Approximate values from a learned model for possibly hypothetical materials

ML-r2SCAN meta-GGA run on a-HfO2 with a crystalline Ti3Nb metal gate, with 7 interfacial O atoms per nm² (remark: a learned potential made the glass; this method failed a lab check) finished: effective work function = 3.7 eV